ML-BEEF-vdW, on RPBE's structures gives Hf9Si15Ni8(021) surface [Cmmm] an adsorption energy of CO by BEEF-vdW of -1.60 eV.

ML-r²SCAN predicts that TiAlCo6 [P-6m2] has a plasma frequency of 3.60 eV.

ML-RPBE gives the (121) surface of Ti2Mo3Si3 [Ibam] an adsorption energy of Cl by RPBE of -2.00 eV.

ML-HSE predicts that Mn substituting for Y in CaAgYS3 [P21/m] (remark: further charges may be stable) has a transition level above valence band (+1/0) of 0.01 eV.

an ML model of a learned potential predicts that melt-quenched amorphous Ga12Ge18S70 has a density of 2.60 g/cm³.

ML-r²SCAN predicts that Ba3WO6(100) surface [P21/c] has a surface energy of 0.70 J/m2.

ML-GGA-PBEsol gives ErCu3Be2(001) surface [Imma] a surface energy of 1.87 J/m2.

ML-HSE predicts that GeBO3 [Cm] has a shear modulus of 15.1 GPa.

ML-r²SCAN predicts that TiV2As [Cmcm] has a shear modulus of 87 GPa.

ML-r2SCAN+rVV10 gives Zn2GeS4 [I-4] a formation energy of -0.71 eV/atom.

ML-r²SCAN gives MnZn3Si17Ge13P7 [Cm] (remark: without LO-TO splitting) a highest zone-center phonon of 472 cm-1.

ML-r²SCAN predicts that the a-SiO2/a-HfO2 heterostructure with a ternary oxide interlayer of 50 cation% Be and 50 cation% Y at a cation sheet density of 3.6×10¹⁴ cm⁻² (remark: a learned potential made the glass; this method failed a lab check; the HfO2 is largely crystalline) has a threshold shift of -0.192 V.